Output of a DFT surrogate for real and hypothetical materials (not first-principles results).

* Y2Hf2ThBiO7 (P4/mmm, no. 123), (103)-oriented surface: ML-DFT-r2SCAN surface energy 1.04 J/m2
* amorphous Si–Y–Al–O–N (23.5 at.% Si, 8 at.% Y, 6.4 at.% Al, 49.1 at.% O and 13 at.% N): ML-DFT-HSE06 (remark: a learned potential made the glass) predicted gap with tail states 4.74 eV
* iridium (001) on lithium tantalate (11−20): ML-r²SCAN+rVV10 (remark: this method failed a lab check) work of separation 1.86 J/m²
* SrY2Te4 (P2/m, no. 10): ML-r²SCAN+rVV10 shear modulus 22.3 GPa
* ordered MgTe0.5Se0.5 (Cm, no. 8), I-for-Se substitution: ML-DFT-HSE06 (remark: further charges may be stable) transition level above valence band (+1/0) 3.01 eV
* amorphous GaTeSeS (atomic ratio Ga:Te:Se:S = 23:60:6:11): ML-r²SCAN+rVV10 (remark: a learned potential made the glass) Young's modulus 23.4 GPa
* rock-salt terbium nitride: ML-DFT-r2SCAN electronic permittivity by r2SCAN 11.3
* Al0.875Ga0.125As0.5625P0.4375/In0.75Al0.25P on Zn0.375Cd0.625S(001): ML-HSE06+SOC (remark: this method failed a lab check) electron barrier from the first layer into the second 0.19 eV
* HgZnSeTe (R3m): ML-HSE06+D3 predicted band gap 0.68 eV
* Si0.625Ge0.375/In0.9375Al0.0625As0.625P0.375 on In0.375Ga0.625As(001): ML-HSE06+SOC (remark: this method failed a lab check) electron barrier from the first layer into the second 0.09 eV
* La8GdSc7O24 (P-1), (11-1) surface: ML-DFT-r2SCAN surface energy 1.21 J/m2
* Tc3Mo on amorphous ZrO2: ML-DFT-r2SCAN (remark: a learned potential made the glass) unrelaxed work of separation 2.80 J/m²
* amorphous GeAsSe (atomic ratio Ge:As:Se = 8:58:34): ML-DFT-HSE06 (remark: a learned potential made the glass) predicted gap without tail states 1.90 eV
* amorphous AsSeS (atomic ratio As:Se:S = 19:53:28): an ML model of a learned potential density 3.59 g/cm³
* Cr4OF11 (P2, no. 3): ML-r²SCAN+U and HSE06 static dielectric constant 6.07
* Pnnm Bi2O2S(110) on Fm-3m SrO(100): ML-r²SCAN+rVV10 (remark: this method failed a lab check) work of separation 0.63 J/m²
* SiO2/HfO2 (amorphous, oxide dipole layer with Na/Y = 75/25): ML-DFT-r2SCAN (remark: a learned potential made the glass; this method failed a lab check; the HfO2 is largely crystalline) threshold shift -1.359 V
* amorphous Ti–Zn–Si–O–N (14.3 at.% Ti, 13.5 at.% Zn, 13.1 at.% Si, 40.1 at.% O and 18.9 at.% N): ML-DFT-r2SCAN (remark: a learned potential made the glass) static dielectric constant 15.5
* amorphous Se70Ti30 oxide: ML-DFT-r2SCAN (remark: a learned potential made the glass) predicted gap with tail states 2.75 eV
* TcGa2Ge (Cmce, no. 64), (100)-oriented surface: ML-DFT-r2SCAN work function 4.52 eV
* amorphous TiZrB (atomic ratio Ti:Zr:B = 85:10:5): ML-DFT-r2SCAN (remark: a learned potential made the glass) density 4.84 g/cm³
* Mn4Al3Si2C3 (R3): ML-DFT-r2SCAN phonon-limited resistivity at 300 K 77 μΩ cm
* Ir3Cu on amorphous Al2O3 with 4.5 O/nm² between them: ML-DFT-r2SCAN (remark: a learned potential made the glass) unrelaxed work of separation 1.79 J/m²
* amorphous Si–K–O–N (29.6 at.% Si, 11.5 at.% K, 47.2 at.% O and 11.8 at.% N): ML-r²SCAN+rVV10 (remark: a learned potential made the glass) density 2.43 g/cm³